We used a machine-learned model to estimate what the named method would give for every value below; these are not calculations or measurements. Some random noise has been added.

At the surrogate r2SCAN level, the relaxed separation work (lower of the values for leaving the impurity on the film or on the substrate) for Rh(111) on O-ended PtCoO2(0001) (delafossite structure) with a sheet density of 2.1e14 S atoms per cm² where the two meet (remark: not checked against measurements) is 2.08 J/m2.
Using surrogate r2SCAN, we find that the segregation energy (final minus initial energy as the dopant leaves the semiconductor interior for the best interface site) for the Be-on-Si substitution at the interface between HfRh (relaxed from COD 1522742) and Si(111) (remark: an idealized interface) is about -2.0 eV.
For one Se atom in place of a host Si atom at the plane of contact between HfMo2 (relaxed from COD 1522747) and Si(001) (remark: an idealized interface), the interfacial segregation energy expected from surrogate r2SCAN is about -2.55 eV.
The impurity-modified work of separation obtained with surrogate r2SCAN+rVV10 for Cu3Au(111) on CrB-type VB(101) with a sheet density of 4.4e14 C atoms per cm² where the two meet (remark: this method has passed no lab check, and failed one on pairs that react) is 2.5 J/m2.
For a vacancy left by a missing Zr atom with substitutional Al on the Zr site as its nearest neighbour in Hf0.5Zr0.5O2 in hafnia's polar orthorhombic form, with Hf and Zr in alternate (001) planes (remark: all defects neutral), the pairwise binding energy expected from surrogate HSE06 is 0.4 eV.
The interface segregation energy for Sb on the Si sublattice at the plane of contact between Gd and SiGe(001) (remark: an idealized interface), according to surrogate r2SCAN, is -2.79 eV.
Density functional theory with surrogate HSE06 puts the binding energy (drop in energy from two distant neutral defects to one neutral pair) for one Cl atom in an interstitial position with one Ag atom in an interstitial position as its nearest neighbour in rutile SnO2 at 2.1 eV.
In the case of Si containing interstitial Pt attached to a vacant site bordered by four As in substitutional positions, the attachment energy (one extra neutral interstitial joining a neutral cluster, positive if bound) from surrogate HSE06 is 2.22 eV.
Within the surrogate HSE06 approximation, the binding energy (cost of moving the two defects far apart, all species neutral) for rutile TiO2 containing interstitial S and substitutional Bi on the O site as nearest neighbours takes the value 1.4 eV.
This section concerns one Ni atom in an interstitial position bound to the Te3V cluster in germanium (remark: all defects neutral), whose stepwise interstitial binding energy in surrogate HSE06 is about 1.5 eV.
For the binding energy (drop in energy from two distant neutral defects to one neutral pair) of Ta at a site normally held by Ge in the first coordination shell of the Ni_i defect in germanium, surrogate HSE06 yields 2.0 eV.
With exchange and correlation described by surrogate HSE06, the association energy (energy released on pairing, with all species neutral) for one B atom in place of a host Ge atom and substitutional Na on the Ge site in adjacent positions in the Ge (Fd-3m) lattice is about 0.74 eV.
